ML-DFT-r2SCAN gives Ir3NiZn4 in P-3m1 a ρλ product along the least favorable axis of 13.5 ×10⁻¹⁶ Ω m².

ML-DFT-r2SCAN gives Al3Au7Ga4 in C2/m a ρλ product along the least favorable axis of 18.2 ×10⁻¹⁶ Ω m².

ML-DFT-r2SCAN gives Au2C3Zr5 in R-3m a ρλ product along the least favorable axis of 23.6 ×10⁻¹⁶ Ω m².

ML-DFT-r2SCAN gives Fe8GeP2 in Immm a ρλ product along the least favorable axis of 19.9 ×10⁻¹⁶ Ω m².

ML-DFT-r2SCAN predicts that TaPd6In in P4/mmm has a ρλ product along the least favorable axis of 56 ×10⁻¹⁶ Ω m².

ML-DFT-r2SCAN predicts that MnNiZn2 in I4/mmm has a ρλ product along the least favorable axis of 12.4 ×10⁻¹⁶ Ω m².

ML-DFT-r2SCAN gives FeNd2SrY in P4/mmm a ρλ product along the least favorable axis of 37.5 ×10⁻¹⁶ Ω m².

ML-DFT-r2SCAN predicts that MnPaSi3 in I4mm has a ρλ product along the least favorable axis of 34.2 ×10⁻¹⁶ Ω m².

ML-DFT-r2SCAN predicts that Ca5ZrPt6 in Immm has a ρλ product along the least favorable axis of 25.2 ×10⁻¹⁶ Ω m².

ML-DFT-r2SCAN predicts that Ir9Nb2Ta in P4/mmm has a ρλ product along the least favorable axis of 14.3 ×10⁻¹⁶ Ω m².

ML-DFT-r2SCAN gives AuMg6Os2 in P-3m1 a ρλ product along the least favorable axis of 24.3 ×10⁻¹⁶ Ω m².

ML-DFT-r2SCAN predicts that AlAu8Bi2 in C2/m has a ρλ product along the least favorable axis of 21.0 ×10⁻¹⁶ Ω m².

ML-DFT-r2SCAN gives UNiIn5 in P4/mmm a ρλ product along the least favorable axis of 31.2 ×10⁻¹⁶ Ω m².

ML-r2SCAN+rVV10 gives As4In3Y in Cmmm a ρλ product along the least favorable axis of 48.7 ×10⁻¹⁶ Ω m².

ML-DFT-r2SCAN gives Ca7Ga3N2 in Cmmm a ρλ product along the least favorable axis of 46.7 ×10⁻¹⁶ Ω m².

ML-DFT-r2SCAN gives Al4Cu3Hf2 in Cmce a ρλ product along the least favorable axis of 24.4 ×10⁻¹⁶ Ω m².

ML-DFT-r2SCAN gives AuLaZn4 in P-6m2 a ρλ product along the least favorable axis of 17.0 ×10⁻¹⁶ Ω m².

ML-DFT-r2SCAN gives HoCoAg in Pnma a ρλ product along the least favorable axis of 38.1 ×10⁻¹⁶ Ω m².

ML-r2SCAN+rVV10 gives La6Sb3N2P in C2/m a ρλ product along the least favorable axis of 460 ×10⁻¹⁶ Ω m².

ML-r2SCAN+rVV10 predicts that CaDyTe2 in P4/mmm has a ρλ product along the least favorable axis of 23.2 ×10⁻¹⁶ Ω m².

ML-DFT-r2SCAN predicts that Ni7Ga2Sn in I4/mmm has a ρλ product along the least favorable axis of 17.7 ×10⁻¹⁶ Ω m².

ML-r2SCAN+rVV10 gives AuRu6ScSe14Sn7 in P-3m1 a ρλ product along the least favorable axis of 92 ×10⁻¹⁶ Ω m².

ML-DFT-r2SCAN gives PtIrNi in Cmcm a ρλ product along the least favorable axis of 11.1 ×10⁻¹⁶ Ω m².

ML-DFT-r2SCAN gives Pt2AgAu in P4mm a ρλ product along the least favorable axis of 14.9 ×10⁻¹⁶ Ω m².